Surrogate-model predictions for possibly hypothetical materials (not simulated directly):

[ML-r2SCAN+U] FeGa3O8 in Cm, no. 8: vibrational free energy F_vib at T = 50 K = 72.7 meV per atom